Output of a DFT surrogate for known or invented materials:

1. W4Ir10HfY3 (F-43m, #216): ML-DFT-r2SCAN elastic modulus (E) 282 GPa
2. AlTiLa6GeSe3 (F-43m, #216): ML-r2SCAN+rVV10 lowest principal unscreened plasma frequency 1.47 eV
3. Sn3Zn6La2 (P-62m, #189): ML-DFT-r2SCAN elastic modulus (E) 106 GPa
4. Pb2CsF5 (Immm, #71): ML-DFT-HSE06 predicted lowest direct bandgap 5.23 eV